Estimates for ideal, clean interfaces

surrogate r2SCAN+rVV10 predicts that Ru(0001) on Ti2O(10-10) has a work of separation (WoS) of 5.8 J m-2.

surrogate r2SCAN+rVV10 gives KDyS2(10-14) on CaIn2P2(10-10) a work of separation (WoS) of 0.7 J m-2.

surrogate r2SCAN+rVV10 predicts that PtSn(10-10) on AlInP2(001) [zincblende (100)] (remark: this method failed a lab check: work of separation) has a work of separation (WoS) of 1.5 J m-2.

surrogate r2SCAN+rVV10 predicts that NbAs2(10-1) on YN(100) (remark: this method failed a lab check: work of separation) has a work of separation (WoS) of 1 J m-2.

surrogate r2SCAN+rVV10 gives Cs(100) on Li(100) a work of separation (WoS) of 0.3 J m-2.

surrogate r2SCAN+rVV10 predicts that V3Sn(100) on SrGeO3(10-1) (remark: this method failed a lab check: work of separation) has a work of separation (WoS) of 1.5 J m-2.

surrogate r2SCAN+rVV10 predicts that Pm-3m ZrIr3(100) on F-43m GaAs(100) (remark: this method failed a lab check: work of separation) has a work of separation (WoS) of 4 J m-2.

surrogate r2SCAN+rVV10 gives Si2N2O(100) on BaH2(100) a work of separation (WoS) of 2.7 J m-2.

surrogate r2SCAN+rVV10 gives TiB(101) on Cr5B3(112) a work of separation (WoS) of 6 J m-2.

surrogate r2SCAN+rVV10 gives TbAsO4(110) on SrCaGe(100) a work of separation (WoS) of 1 J m-2.

surrogate r2SCAN+rVV10 predicts that Pm-3m Ni3Ge(100) on I4/mcm Nb5Si3(100) has a work of separation (WoS) of 5.3 J m-2.

surrogate r2SCAN+rVV10 gives Zr2Se(100) on YAlO3(001) (remark: this method failed a lab check: work of separation) a work of separation (WoS) of 1 J m-2.

surrogate r2SCAN+rVV10 predicts that SrAg5(0001) on SiC2N4(111) (remark: this method failed a lab check: work of separation) has a work of separation (WoS) of 1.3 J m-2.

surrogate r2SCAN+rVV10 gives Tm(10-11) on Sm(0001) a work of separation (WoS) of 2.2 J m-2.

surrogate r2SCAN+rVV10 predicts that Dy2O3(110) on cubic LaAlO3(110) has a work of separation (WoS) of 1.7 J m-2.

surrogate r2SCAN+rVV10 predicts that Sr2Ru3O10(100) on CuS(0001) has a work of separation (WoS) of 1 J m-2.

surrogate r2SCAN+rVV10 predicts that Zr3O(0001) on YB2(11-20) has a work of separation (WoS) of 3.4 J m-2.

surrogate r2SCAN+rVV10 gives C2/m Ta2Te3(20-1) on Pm-3m ThTe(111) a work of separation (WoS) of 1.5 J m-2.

surrogate r2SCAN+rVV10 gives Rh(111)/Ti2N(101) (remark: this method has passed no lab check, and failed one on pairs that react) an interfacial cleavage energy of 4.4 J m-2.

surrogate r2SCAN+rVV10 predicts that Al(111)/CoSi(001) (remark: this method has passed no lab check, and failed one on pairs that react) has an interfacial cleavage energy of 2.7 J m-2.

surrogate r2SCAN+rVV10 predicts that Ce(111)/BeO(10−10) (remark: this method failed a lab check: a work of adhesion's change between two substrates) has an interfacial cleavage energy of 1 J m-2.

surrogate r2SCAN+rVV10 gives Pnma GdScO3(100) on R-3 CaSnO3(10-14) a work of separation (WoS) of 2.5 J m-2.

surrogate r2SCAN+rVV10 gives Hf3Si2(100) on NbTe2(10-1) a work of separation (WoS) of 2.3 J m-2.

surrogate r2SCAN+rVV10 gives HfN(100) on TiTc(110) a work of separation (WoS) of 3.5 J m-2.

surrogate r2SCAN+rVV10 gives ScS(100) on CaO(100) (remark: this method failed a lab check: work of separation) a work of separation (WoS) of 0.5 J m-2.

surrogate r2SCAN+rVV10 predicts that ScF3(110) on Si3Ge(110) [diamond structure (100)] has a work of separation (WoS) of 0.8 J m-2.

surrogate r2SCAN+rVV10 predicts that Ta2GaC(0001) on monoclinic BiVO4(110) (remark: this method failed a lab check: work of separation) has a work of separation (WoS) of 2.8 J m-2.

surrogate r2SCAN+rVV10 gives Imm2 Cu2GeTe3(010) on Fm-3m ZrN(100) a work of separation (WoS) of 1 J m-2.

surrogate r2SCAN+rVV10 predicts that Mo2GaC(0001) on Ag3PO4(110) (remark: this method failed a lab check: work of separation) has a work of separation (WoS) of 2.9 J m-2.

surrogate r2SCAN+rVV10 predicts that Pt3Ge2(001) on Pd(111) has a work of separation (WoS) of 2.8 J m-2.

surrogate r2SCAN+rVV10 predicts that VB(010) on AlF3(01-12) (remark: this method failed a lab check: work of separation) has a work of separation (WoS) of 0.8 J m-2.

surrogate r2SCAN+rVV10 predicts that Cu(111)/VSi2(0001) (remark: this method has passed no lab check, and failed one on pairs that react) has an interfacial cleavage energy of 3.2 J m-2.